Estimates for ideal, clean interfaces

Task: estimate the estimated r²SCAN+rVV10 result for P-6m2 MoC(10-10) on Cmcm BaCu4S3(010) (remark: this method failed a lab check: work of separation).
Answer: ideal work of separation (W$_{sep}$) 0.81 J/m^2

Task: estimate the estimated r²SCAN+rVV10 result for R$\bar{3}$m HgIn (11$\bar{2}$0) on top of P6$_3$/mmc Ru (10$\bar{1}$0).
Answer: ideal work of separation (W$_{sep}$) 2.93 J/m^2

Task: estimate the estimated r²SCAN+rVV10 result for Pm$\bar{3}$m MgPd (110) on top of I4/mmm Ca$_4$As$_2$O (001) (remark: this method failed a lab check: work of separation).
Answer: ideal work of separation (W$_{sep}$) 1.28 J/m^2

Task: estimate the estimated r²SCAN+rVV10 result for P6$_3$/mmc Co (0001) on top of Fm$\bar{3}$m Pd (100).
Answer: ideal work of separation (W$_{sep}$) 3.81 J/m^2

Q: What does estimated r²SCAN+rVV10 give for the Ni (111)/polar orthorhombic hafnia-type HfO$_2$ (100) interface (remark: this method failed a lab check: a work of adhesion's change between two substrates)?
A: The separation work is 1.48 J/m^2.

Task: estimate the estimated r²SCAN+rVV10 result for R$\bar{3}$m PtCoO$_2$ (0001) on top of Pm$\bar{3}$m MgPd (111).
Answer: ideal work of separation (W$_{sep}$) 4.23 J/m^2

Task: estimate the estimated r²SCAN+rVV10 result for I4/mmm Rb$_2$HgO$_2$ (001) on top of P$\bar{4}$m2 AlInAs$_2$ (100) [zincblende (110)].
Answer: ideal work of separation (W$_{sep}$) 0.27 J/m^2

Q: What does estimated r²SCAN+rVV10 give for the Bi (0001)/YVO$_4$ (110) interface (remark: this method failed a lab check: a work of adhesion's change between two substrates)?
A: The separation work is 0.29 J/m^2.

Task: estimate the estimated r²SCAN+rVV10 result for I4/mmm In (110) on top of F$\bar{4}$3m YNiBi (100) (remark: this method failed a lab check: work of separation).
Answer: ideal work of separation (W$_{sep}$) 1.55 J/m^2

Q: What does estimated r²SCAN+rVV10 give for I4/mcm KInTe$_2$ (100) on top of R$\bar{3}$m RbPrSe$_2$ (0001)?
A: The ideal work of separation (W$_{sep}$) is 0.33 J/m^2.

Task: estimate the estimated r²SCAN+rVV10 result for Fm$\bar{3}$m CoSi$_2$ (111) on top of R$\bar{3}$c Zr$_3$O (0001).
Answer: ideal work of separation (W$_{sep}$) 4.12 J/m^2

Q: What does estimated r²SCAN+rVV10 give for P2$_1$/c Sr$_2$B$_2$O$_5$ (001) on top of Cc Cu$_2$SiSe$_3$ (010)?
A: The ideal work of separation (W$_{sep}$) is 1.14 J/m^2.

Task: estimate the estimated r²SCAN+rVV10 result for the Y (0001)/corundum-type Ga$_2$O$_3$ (0001) interface (remark: this method failed a lab check: a work of adhesion's change between two substrates).
Answer: separation work 3.01 J/m^2

Q: What does estimated r²SCAN+rVV10 give for the Sr (001)/Al-terminated LiAlO$_2$ (101) interface (remark: this method failed a lab check: a work of adhesion's change between two substrates)?
A: The separation work is 1.63 J/m^2.

Task: estimate the estimated r²SCAN+rVV10 result for P2$_1$/c Sr$_2$B$_2$O$_5$ (100) on top of I4$_1$/amd CaCrO$_4$ (110).
Answer: ideal work of separation (W$_{sep}$) 0.65 J/m^2

Q: What does estimated r²SCAN+rVV10 give for Pm$\bar{3}$m TmTl (110) on top of P6/mmm LaCu$_2$ (0001)?
A: The ideal work of separation (W$_{sep}$) is 2.32 J/m^2.